Within ML-r²SCAN+rVV10, a bilayer of InSiTe₃ (remark: this method failed a lab check) is found to have an interlayer separation energy of 0.26 J/m2.
Within ML-r²SCAN+rVV10, bilayer NbIrTe4 (remark: this method failed a lab check) is found to have an interlayer separation energy of 0.36 J/m2.
a bilayer of VCl₂ was studied in ML-r²SCAN+rVV10 (remark: this method failed a lab check), where its interlayer separation energy equals 0.20 J/m2.
a bilayer of HfGeTe₄ was studied in ML-r²SCAN+rVV10 (remark: this method failed a lab check), where its interlayer separation energy equals 0.35 J/m2.
bilayer InSeBr was studied in ML-r²SCAN+rVV10 (remark: this method failed a lab check), where its interlayer separation energy equals 0.20 J/m2.
a bilayer of Nb₂CuSe₄ was studied in ML-r²SCAN+rVV10 (remark: this method failed a lab check), where its interlayer separation energy equals 0.40 J/m2.
Within ML-r²SCAN+rVV10, bilayer IrS2 (remark: this method failed a lab check) is found to have an interlayer separation energy of 0.56 J/m2.
a bilayer of Pt₂TlSe₃ was studied in ML-r²SCAN+rVV10 (remark: this method failed a lab check), where its interlayer separation energy equals 0.48 J/m2.
Within ML-r²SCAN+rVV10, a bilayer of PdAs (remark: this method failed a lab check) is found to have an interlayer separation energy of 0.53 J/m2.
a bilayer of Nb₃WSe₈ was studied in ML-r²SCAN+rVV10 (remark: this method failed a lab check), where its interlayer separation energy equals 0.37 J/m2.
a bilayer of AlGeI was studied in ML-r²SCAN+rVV10 (remark: this method failed a lab check), where its interlayer separation energy equals 0.22 J/m2.
Within ML-r²SCAN+rVV10, a bilayer of YAgP₂Se₆ (remark: this method failed a lab check) is found to have an interlayer separation energy of 0.25 J/m2.
bilayer CrAsSe3 was studied in ML-r²SCAN+rVV10 (remark: this method failed a lab check), where its interlayer separation energy equals 0.31 J/m2.
a bilayer of SrHI was studied in ML-r²SCAN+rVV10 (remark: this method failed a lab check), where its interlayer separation energy equals 0.25 J/m2.
a bilayer of BiCl₃ was studied in ML-r²SCAN+rVV10 (remark: this method failed a lab check), where its interlayer separation energy equals 0.19 J/m2.
bilayer NiCuCl4 was studied in ML-r²SCAN+rVV10 (remark: this method failed a lab check), where its interlayer separation energy equals 0.22 J/m2.